Machine-learning estimates, not calculations

Calculations on a defect pair of a Li interstitial and a Li interstitial in Ge with surrogate HSE06 yield a pair binding energy (energy cost of separating the pair) for (Li_i-Li_i)⁰ from Li_i⁺ + Li_i⁺ + 2 e⁻ of 0 eV.
With ML-estimated HSE06, we obtain for a defect pair of a Mg dopant on a B site and an I dopant on a N site in hexagonal BN a pair binding energy (energy cost of separating the pair) for (I_N-Mg_B)⁻ from I_N⁰ + Mg_B⁻ of 1.41 eV.